## SrGe2O5 [P-1]
ML-DFT (r2SCAN) results
average lattice thermal conductivity κ_L at 300 K without isotope scattering (Boltzmann transport equation, r2SCAN): 5 W/m·K

## Eu2CuH6 [Fm-3m]
ML-DFT (r2SCAN) results
E_form: -0.5 eV/atom